Machine-learning estimates for known or invented materials (not calculations)

compound, method, remark, formation energy [eV/atom]
"amorphous magnesium silicon oxynitride (Si/(Mg+Si) = 0.47, N/(N+O) = 0.24)", ML-r²SCAN, a learned potential made the glass, -2.44
non-crystalline Si0.83Y0.09Ti0.05La0.03Ox, ML-r²SCAN, a learned potential made the glass, -3.03
amorphous As0.07Sb0.18Se0.75, ML-r2SCAN+D3, a learned potential made the glass, -0.03
amorphous Al0.6La0.33Si0.07O1.53, ML-r²SCAN, a learned potential made the glass, -3.33